Surrogate-model predictions

zincblende ZnSe, diffusion of Zn-site Ge via Zn vacancies, doubly negative | ML-estimated HSE | migration barrier: 1.65 eV
θ-Al2O3, Sb_{i} migration, triply positive | surrogate r²SCAN | migration barrier: 1.44 eV
bixbyite Sc2O3, Nb_{i} migration, triply positive | ML-predicted r²SCAN | migration barrier: 2.3 eV
diamond-cubic Ge, diffusion of Ge-site Ca via Ge vacancies, doubly negative | ML-estimated r²SCAN | migration barrier: 1.97 eV